Please note that all values here are machine-learned estimates of the indicated method's results, not actual calculations or measurements. Some random noise has been added.

Based on surrogate HSE06, the defect-defect binding energy for the nearest-neighbour configuration of Li at a site normally held by Al and the Ta_i defect in θ-Al2O3 (remark: all defects neutral) is estimated at 10.0 eV.
Our surrogate HSE06 estimate of the binding energy (separated minus paired, all defects neutral) for H substituting for F in the first coordination shell of the Ta interstitial in CaF2 is 3.08 eV.
We consider a pair of adjacent defects in CeO2 (Fm-3m) comprising the Pd interstitial and a single H interstitial (remark: all defects neutral), for which the surrogate HSE06 binding energy is 1.1 eV.
The surrogate HSE06 functional places the pair stabilization energy (energy saved by combining two neutral defects into a neutral complex) for Be on the Al sublattice as a nearest neighbour of an extra Cl atom between lattice sites in LaAlO3 (R-3c) at about 2.0 eV.
For a vacancy left by a missing Si atom and a single Fe atom replacing Si side by side in β-Si3N4, the surrogate HSE06 binding energy (cost of moving the two defects far apart, all species neutral) is 2.8 eV.
In the surrogate HSE06 description of the vanadium-on-Al substitution and the Re_Al substitutional defect side by side in wurtzite AlN, the pair binding energy (energy of the isolated neutral defects minus that of the neutral pair) is 0.6 eV.
The surrogate HSE06 number for the defect-defect binding energy of a complex of one Cl atom in place of a host O atom and the Cu_Al substitutional defect at nearest-neighbour separation in θ-Al2O3 (remark: all defects neutral) is 5.2 eV.
Next is one Ru atom in an interstitial position adjacent to the Bi_P substitutional defect in zinc-blende GaP, where surrogate HSE06 puts the pair binding energy (neutral charge states, negative if unbound) at 0.4 eV.
For a single Li atom replacing Zn and the Te monovacancy side by side in ZnTe, the pairing energy (isolated neutral defects minus neutral pair, positive if bound) at the surrogate HSE06 level of theory is about 2.3 eV.
Question: For a single C adatom immediately neighbouring the W-on-Te substitution in monolayer MoTe2, what is the pair binding energy (neutral charge states, negative if unbound) in surrogate HSE06? Answer: 1.8 eV.
[surrogate HSE06] The defect-pair binding energy for a complex of the Au_Ga substitutional defect and C substituting for Ga at nearest-neighbour separation in wurtzite GaN (remark: all defects neutral) is 3.21 eV.
The neutral-state binding energy that surrogate HSE06 assigns to Y on the La sublattice adjacent to a single Bi atom replacing O in La2O3 is 0.03 eV.
When bulk hexagonal BN with the O_i defect sitting right next to Re substituting for B is treated with surrogate HSE06, the binding energy (energy released when two neutral defects form a neutral pair) is about 2.7 eV.
[surrogate HSE06] The pair binding energy (neutral charge states, negative if unbound) for a vacant Ti site paired with Y occupying one Sr site at nearest-neighbour distance in tetragonal SrTiO3 is 3.46 eV.
The short answer is that the surrogate HSE06 pair dissociation energy (energy needed to split the neutral pair into isolated neutral defects) for a pair of adjacent defects in monolayer WSe2 comprising B at a site normally held by W and the V_Se defect is about 1.15 eV.
Modelling the Sc interstitial as a nearest neighbour of Au occupying one Ge site in rutile GeO2 (remark: all defects neutral) with surrogate HSE06, one finds that the binding energy is 3.7 eV.
The value we adopt for the surrogate HSE06 pair binding strength (energy by which the neutral pair lies below its separate neutral constituents) of the nearest-neighbour pair of one Pd atom in place of a host B atom and Sc on the B sublattice in BAs (F-43m) is 0.9 eV.
Q: What is the surrogate HSE06 pair stabilization energy (energy saved by combining two neutral defects into a neutral complex) for interstitial Al next to Si at a site normally held by Hf in Hf0.5Zr0.5O2 in hafnia's polar orthorhombic form, with Hf and Zr in alternate (001) planes? A: about 2.3 eV.
